However they are worded, all statements below give machine-learned estimates of the named method's results, not calculations or measurements. Some random noise has been added.

The ML-predicted HSE binding energy of the complex for neutral pair from neutral constituents (energy cost of separating the pair) for a Cu–Sc defect pair (Cu_Si–Scᵢ) in zinc-blende Si₀.₅Ge₀.₅ (F4̄3m, atomically ordered alloy) is 2.7 eV.
Method: ML-predicted r²SCAN; property: interfacial work of separation; structure: the Cr(110)/TiB(101) interface with 2/3 ML of nitrogen (remark: not checked against measurements); value: 3.7 J m⁻².
For the binding energy of the complex (positive if bound) for neutral defects of Sn at the Si position neighboring Zn in an interstitial position in zinc-blende Si0.5Ge0.5 (an ordered alloy), ML-predicted HSE yields 0.5 eV.
The ML-predicted HSE capture energy (drop in energy on adding one neutral interstitial to the neutral cluster) for an extra tantalum atom between lattice sites added to the Bi3V cluster in diamond cubic Si is 1.3 eV.
Entry for a Pd–Ta defect pair (Pd_i–Ta_i) in cubic Sc2O3 (Ia-3): ML-predicted HSE association energy (energy released on pairing) for neutral defects = 1.7 eV.
